{"formula": "LaYMg4Zn4Co4", "sg": "P-4m2", "xc": "ML-r²SCAN", "heat of formation [eV per atom]": -0.1}
{"formula": "ordered Mg0.75Cd2.25Zr0.75Ti0.25O5", "sg": "P2", "case": "vacancy-mediated titanium self-diffusion, ion charge: 3, path: the easiest", "xc": "ML-r²SCAN on a learned potential's paths", "activation energy for migration [eV]": 2.6}
{"formula": "Zr3Au3Bi4", "sg": "I-43d", "case": "gold-on-zirconium antisite defect (Au_{Zr})", "xc": "ML-HSE06", "remark": "further charges may be stable", "(0/-) thermodynamic transition level above the valence band edge [eV]": 0.1}
{"formula": "Ta2Sn5HgO15", "sg": "Pm", "case": "(010) surface", "xc": "ML-r²SCAN+rVV10", "ionization potential [eV]": 6.7}